Machine-learning estimates, not calculations

crystal; theory; remark; work of separation W_sep [J m⁻²]
orthorhombic PtO2(100) on a tetragonal Rb2CaH4(001) substrate; ML-r2SCAN+rVV10; -; 0.5
orthorhombic Cu3Sn(100) on a tetragonal MnPt(101) substrate; ML-r2SCAN+rVV10; -; 3
tetragonal Mo2N(001) on an orthorhombic LaAsTe(101) substrate; ML-r2SCAN+rVV10; this method failed a lab check: work of separation; 1.5
orthorhombic TaNi3(010) on a cubic HoHg(100) substrate; ML-r2SCAN+rVV10; -; 3.9
hexagonal AuSn(0001) on an orthorhombic Nb3B4(001) substrate; ML-r2SCAN+rVV10; -; 3.2
hexagonal WC(10-11) on an orthorhombic TiSi(001) substrate; ML-r2SCAN+rVV10; -; 3.7
hexagonal CrSb(10-10) on a cubic Pt(100) substrate; ML-r2SCAN+rVV10; -; 3.4
Pm-3m NbIr3(100) on I-4 Cu2ZnSnS4(100); ML-r2SCAN+rVV10; this method failed a lab check: work of separation; 3